# Predictions of a model fitted to DFT for materials that may not exist

| crystal | space group | system | method | remark | result |
|---|---|---|---|---|---|
| FeCo(110) (Pm-3m)/SrTiO₃(100) (Pm-3m) interface | - | - | ML-r²SCAN+rVV10 with HSE06 band edges | this method failed a lab check | electron barrier 0.38 eV |
| BL ZrSc₃NH₄I | - | - | ML-r²SCAN+rVV10 | this method failed a lab check | work of separation 0.366 J/m² |
| cubic Zr₃SnO₈ | P-43m | - | ML-DFT (r2SCAN) | - | electronic permittivity 5.02 |
| triclinic FeSi₆P₄ | P1 | Vac_{P} defect | ML-DD-RSH-CAM | further charges may be stable | transition level above valence band (0/-1) 0.92 eV |
| MoTe₂(0001) (P6₃/mmc)/B₆O(0001) (R-3m) interface | - | - | ML-r²SCAN+rVV10 with HSE06 band edges | - | valence offset (film less substrate) 2.09 eV |
| Rb2Mg(MoO3)2 | R-3m | - | ML-DFT (r2SCAN) | - | hole mass 3.22 m_e |
| Si-Al-P-O glass (cation ratio Si:Al:P = 46:43:11) | - | - | ML-DFT (r2SCAN) | a learned potential made the glass | static dielectric constant 5.02 |
| tetragonal Mg₃BeS₄ | I-42m | - | ML-hybrid DFT (HSE06) | - | estimated band gap 4.54 eV |